Machine-learning estimates, not calculations

{"compound": "Fm-3m NaCl(110) on Fd-3m Co3O4(110)", "method": "surrogate r2SCAN+rVV10", "separation work [J/m²]": 0.89}
{"compound": "ThO2(111) covered by cubic ZrO2(111)", "method": "surrogate r2SCAN+rVV10", "separation work [J/m²]": 1.06}
{"compound": "Fm-3m ZrN(100) on P21/c TaON(100)", "method": "surrogate r2SCAN+rVV10", "remark": "this method failed a lab check: work of separation", "separation work [J/m²]": 1.96}
{"compound": "tetragonal BaTiO3(210) covered by Ni3Se2(01-12)", "method": "surrogate r2SCAN+rVV10", "remark": "this method failed a lab check: work of separation", "separation work [J/m²]": 0.54}
{"compound": "Y2C3(100) covered by Ta(100)", "method": "surrogate r2SCAN+rVV10", "separation work [J/m²]": 2.92}
{"compound": "VNi3(112) covered by TiTc(111)", "method": "surrogate r2SCAN+rVV10", "separation work [J/m²]": 4.46}
{"compound": "β-W(110) covered by TaO2(100)", "method": "surrogate r2SCAN+rVV10", "separation work [J/m²]": 2.37}
{"compound": "NaHoS2(10-11) covered by SnO(001)", "method": "surrogate r2SCAN+rVV10", "separation work [J/m²]": 0.3}
{"compound": "P63/mmc Ti3Al(10-10) on I4/mmm Gd2BiO2(101)", "method": "surrogate r2SCAN+rVV10", "separation work [J/m²]": 2.65}
{"compound": "β-NaFeO2-type LiGaO2(010)–Pt(111) interface", "method": "surrogate r2SCAN+rVV10", "remark": "this method failed a lab check: a work of adhesion's change between two substrates", "ideal work of separation (W_sep) [J/m²]": 1.38}
{"compound": "K(100) covered by HoRh(100)", "method": "surrogate r2SCAN+rVV10", "separation work [J/m²]": 1.2}
{"compound": "TiAl-ended antiperovskite-type Ti3AlC(111)–Cu(001) interface", "method": "surrogate r2SCAN+rVV10", "remark": "this method has passed no lab check, and failed one on pairs that react", "ideal work of separation (W_sep) [J/m²]": 3.79}
{"compound": "I4/mmm Y2BiO2(001) on P-3m1 AgScSe2(10-14)", "method": "surrogate r2SCAN+rVV10", "remark": "this method failed a lab check: work of separation", "separation work [J/m²]": 2.14}
{"compound": "Nb3Sn(111) covered by Au(111)", "method": "surrogate r2SCAN+rVV10", "separation work [J/m²]": 3.32}
{"compound": "ZrO2(001) (tetragonal zirconia type)–Os(0001) interface", "method": "surrogate r2SCAN+rVV10", "remark": "this method failed a lab check: a work of adhesion's change between two substrates", "ideal work of separation (W_sep) [J/m²]": 1.59}
{"compound": "KI(110) covered by Pt2Si(100)", "method": "surrogate r2SCAN+rVV10", "remark": "this method failed a lab check: work of separation", "separation work [J/m²]": 0.59}
{"compound": "Na3As(0001) covered by Ta(110)", "method": "surrogate r2SCAN+rVV10", "remark": "this method failed a lab check: work of separation", "separation work [J/m²]": 1.17}
{"compound": "P3221 SiO2(10-11) on Fd-3m Lu2Ti2O7(110)", "method": "surrogate r2SCAN+rVV10", "separation work [J/m²]": 1.32}
{"compound": "GeS(100) covered by SrTl(111)", "method": "surrogate r2SCAN+rVV10", "remark": "this method failed a lab check: work of separation", "separation work [J/m²]": 0.87}
{"compound": "MgAu(100) covered by NiSi(011)", "method": "surrogate r2SCAN+rVV10", "separation work [J/m²]": 2.55}
{"compound": "ScCl3(0001) covered by Cu2SnTe3(101)", "method": "surrogate r2SCAN+rVV10", "remark": "this method failed a lab check: work of separation", "separation work [J/m²]": 0.18}
{"compound": "ScBO3(10-14) covered by CaMgC2O6(10-14)", "method": "surrogate r2SCAN+rVV10", "separation work [J/m²]": 1.72}
{"compound": "P4/mmm FePt(100) on I41md TaAs(103)", "method": "surrogate r2SCAN+rVV10", "separation work [J/m²]": 3.15}
{"compound": "AgCuS(010) covered by SrTiO3(110)", "method": "surrogate r2SCAN+rVV10", "separation work [J/m²]": 0.59}
{"compound": "KLaTe2(0001) covered by MgF2(101)", "method": "surrogate r2SCAN+rVV10", "separation work [J/m²]": 0.21}
{"compound": "P6/mmm LaGa2(0001) on P63/mmc NiSb(10-11)", "method": "surrogate r2SCAN+rVV10", "separation work [J/m²]": 2.66}
{"compound": "LaSeF(10-12) covered by CrB4(100)", "method": "surrogate r2SCAN+rVV10", "remark": "this method failed a lab check: work of separation", "separation work [J/m²]": 2.46}
{"compound": "Mo(110) on V-ended V2AlC(0001) (211 MAX structure)", "method": "surrogate r2SCAN+rVV10", "remark": "this method has passed no lab check, and failed one on pairs that react", "ideal work of separation (W_sep) [J/m²]": 5.88}
{"compound": "hexagonal GaN(11-20) covered by Ca3Ti2O7(100)", "method": "surrogate r2SCAN+rVV10", "separation work [J/m²]": 2.35}
{"compound": "Au2O3(100) covered by SrNiF6(10-10)", "method": "surrogate r2SCAN+rVV10", "separation work [J/m²]": 0.39}
{"compound": "hexagonal MoTe2(0001) covered by Pm(0001)", "method": "surrogate r2SCAN+rVV10", "remark": "this method failed a lab check: work of separation", "separation work [J/m²]": 1.86}
{"compound": "In2O3(11−20) (corundum type)–Ta(110) interface", "method": "surrogate r2SCAN+rVV10", "remark": "this method failed a lab check: a work of adhesion's change between two substrates", "ideal work of separation (W_sep) [J/m²]": 3.81}